1. monoclinic C14H18Cl3NO2S (#6): ML-r2SCAN+rVV10 hole effective mass m_h* 10.9 mₑ
2. tetragonal CdBe3Se4 (cadmium beryllium selenide) (#115), selenium vacancy defect (v_Se), growth conditions giving the lowest defect formation energy: ML-r2SCAN+rVV10 with HSE06 band edges (remark: further charges may be stable) formation energy for E_F in the middle of the band gap 1.31 eV
3. BaSnO3/La0.5Bi0.5ScO3 interface, coherently strained to (001)-oriented BiInO3: an ML model of a dielectric-dependent hybrid + SOC (remark: this method failed a lab check) E_v(first layer) - E_v(second layer) -1.22 eV
4. orthorhombic Pd3CuAu intermetallic (#65), (100)-oriented surface: ML-DFT-r2SCAN surface energy per unit area 1.55 J/m2
5. CsTlNa2I4 (I222): ML-r2SCAN+rVV10 effective mass of electrons 0.97 mₑ
6. triclinic AgAs15 (silver arsenide) (#2), arsenic diffusing interstitially, ion charge: 3, path: the easiest: ML-r2SCAN+rVV10 on a learned potential's paths migration barrier E_m 0.43 eV
7. rhombohedral TlTaF6 (thallium tantalum fluoride) (#146): ML-DFT-r2SCAN (remark: without LO-TO splitting) ω_max(Γ) 684 cm⁻¹
8. ZrRh3 in contact with AlGaAs2(110): ML-r2SCAN with HSE06 band edges (remark: this method failed a lab check) φ_Bn 0.82 eV